Values estimated by a neural network for materials that may not exist (not first-principles results).

* K2HfO3 (space group Cmcm), (311) surface: ML-r²SCAN E_surf 0.68 J/m²
* tetragonal AlSr3O5(110) surface (space group I4/mcm): ML-r²SCAN E_surf 0.91 J/m²
* monoclinic Cd12BiRb12Sb11Se36(010) surface (space group Cm): ML-r²SCAN E_surf 0.27 J/m²
* monoclinic NiAsSe(001) surface (space group P2/m): ML-r²SCAN E_surf 0.38 J/m²
* rhombohedral Sn3MoAs6(01-12) surface (space group R-3m): ML-r²SCAN+rVV10 E_surf 0.58 J/m²
* Sr2InPt2RhAu2 (space group P4/mbm), (101) surface: ML-r²SCAN E_surf 0.89 J/m²
* tetragonal La2PN(110) surface (space group I-42d): ML-r²SCAN E_surf 0.75 J/m²
* CsMoTcS7 (space group Pmn21), (010) surface: ML-r²SCAN+U+rVV10 E_surf 0.19 J/m²